Values estimated by a neural network for possibly hypothetical materials (not simulated directly)

Within ML-r2SCAN+rVV10, the Au (110)/SnS2 monolayer contact is found to have a unrelaxed work of separation of 0.8 J/m².